Estimated by a model fitted to DFT

formula & theory & work of separation per unit area [J/m^2] \\
\hline
W (110) [Pm-3n]/HoHg (100) [Pm-3m] interface & ML-predicted r2SCAN+rVV10 & 3.7 \\